Machine-learning estimates, not calculations

Formula  Symmetry  System  Theory  Remark  Result
4H-carborundum  P6<sub>3</sub>mc  silicon-site bismuth next to an oxygen interstitial defect  surrogate DFT-HSE06  shallow levels aren't counted  ε(-/3-) − E<sub>v</sub> 3.1 eV
garnet Y<sub>3</sub>Al<sub>5</sub>O<sub>12</sub>  -  sulfur interstitial migration, q=-2  ML-predicted DFT-r2SCAN  -  migration barrier 1.21 eV
zinc-blende ZnSe  -  vacancy-mediated zirconium diffusion on the zinc sublattice, q=0  ML-predicted DFT-HSE06  -  migration barrier 1.63 eV
diamond-cubic germanium  -  substitutional phosphorus next to a nickel interstitial defect  ML-predicted DFT-HSE06  -  E<sub>b</sub> for (P<sub>Ge</sub>-Ni<sub>i</sub>)<sup>•</sup> formed from P<sub>Ge</sub><sup>•</sup> + Ni<sub>i</sub><sup>×</sup> (positive = bound) 0.02 eV
α-aluminium oxide  R-3c  aluminum-site iron next to aluminum-site iron  estimated DFT-HSE06  -  E<sub>b</sub> for neutral pair from neutral constituents (positive = bound) 0.29 eV
wurtzite gallium(III) nitride  -  bromine interstitial migration, q=+3  ML-estimated DFT-r2SCAN  -  migration barrier 1.37 eV
diamond (carbon)  -  substitutional potassium next to interstitial carbon  surrogate DFT-HSE06  -  E<sub>b</sub> for (K<sub>C</sub>-C<sub>i</sub>)′′ formed from K<sub>C</sub>′′ + C<sub>i</sub><sup>×</sup> (positive = bound) 3.83 eV
alpha-quartz SiO2  P3221  interstitial N next to interstitial O  surrogate DFT-HSE06  -  E<sub>b</sub> for (N<sub>i</sub>-O<sub>i</sub>)<sup>•</sup> formed from N<sub>i</sub><sup>•</sup> + O<sub>i</sub><sup>×</sup> (positive = bound) 2.35 eV
bromellite (beryllia)  -  beryllium-site silver next to beryllium-site magnesium  ML-estimated DFT-HSE06  shallow levels aren't counted  acceptor ionization energy (0/-) 2.76 eV
zinc telluride  F-43m  zinc-site copper next to a tellurium vacancy  ML-DFT-HSE06  shallow levels aren't counted  ε(+/-) − E<sub>v</sub> 1.33 eV
h-boron nitride  P6<sub>3</sub>/mmc  boron-site beryllium next to a copper interstitial defect  ML-DFT-HSE06  shallow levels aren't counted  ε(+/0) − E<sub>v</sub> 1.86 eV
elemental silicon-I  -  substitutional boron next to substitutional zirconium  ML-estimated DFT-HSE06  -  E<sub>b</sub> for Fermi level in the middle of the gap (positive = bound) 0.32 eV
m-zirconium oxide  -  oxygen-site arsenic next to zirconium-site tin  ML-estimated DFT-HSE06  -  E<sub>b</sub> for Fermi level at the host's own trapped hole's level (positive = bound) 0.21 eV
zinc-blende ZnS  -  vacancy-mediated titanium diffusion on the zinc sublattice, q=0  ML-predicted DFT-r2SCAN  -  migration barrier 1.49 eV
monoclinic HfO2  P21/c  Re on Hf's site next to interstitial O  surrogate DFT-HSE06  -  E<sub>b</sub> for (Re<sub>Hf</sub>-O<sub>i</sub>)′′′ formed from Re<sub>Hf</sub>′ + O<sub>i</sub>′′ (positive = bound) -0.16 eV
rutile SnO2  P42/mnm  As on Sn's site next to Y on Sn's site  ML-predicted DFT-HSE06  -  E<sub>b</sub> for neutral pair from neutral constituents (positive = bound) 2.95 eV
rutile germanium oxide  P4<sub>2</sub>/mnm  oxygen-site carbon next to oxygen-site selenium  ML-predicted DFT-HSE06  -  E<sub>b</sub> for neutral pair from neutral constituents (positive = bound) 1.05 eV
CuAu-I ordered InGaAs2  P-4m2  Re on In's site next to interstitial F, an ordered alloy  ML-DFT-HSE06  -  E<sub>b</sub> for (Re<sub>In</sub>-F<sub>i</sub>)<sup>×</sup> formed from Re<sub>In</sub><sup>•</sup> + F<sub>i</sub>′ (positive = bound) 0.47 eV
hafnium orthosilicate  I4<sub>1</sub>/amd  hafnium-site aluminum next to hafnium-site yttrium  ML-DFT-HSE06  -  E<sub>b</sub> for (Al<sub>Hf</sub>-Y<sub>Hf</sub>)′ formed from Al<sub>Hf</sub><sup>×</sup> + Y<sub>Hf</sub>′ (positive = bound) 0.23 eV
wurtzite AlN  P63mc  I on N's site next to Li on Al's site  estimated DFT-HSE06  shallow levels aren't counted  ε(2+/+) − E<sub>v</sub> 0.74 eV
indium gallium zinc oxide  P2/m  indium-site aluminum next to interstitial indium, ordered alloy phase  ML-DFT-HSE06  -  E<sub>b</sub> for (Al<sub>In</sub>-In<sub>i</sub>)<sup>•••</sup> formed from Al<sub>In</sub><sup>×</sup> + In<sub>i</sub><sup>•••</sup> (positive = bound) 1.11 eV
cuprite (dicopper oxide)  -  copper-site beryllium next to an iron interstitial defect  ML-predicted DFT-HSE06  shallow levels aren't counted  ε(2+/+) − E<sub>v</sub> 0.49 eV
molybdenite (molybdenum(IV) sulfide)  P6<sub>3</sub>/mmc  molybdenum-site manganese next to molybdenum-site antimony  ML-DFT-HSE06  shallow levels aren't counted  acceptor ionization energy (0/-) 0.8 eV
monoclinic gallia  -  gallium-site titanium next to a chromium interstitial defect  ML-DFT-HSE06  -  E<sub>b</sub> for neutral pair from neutral constituents (positive = bound) 0.12 eV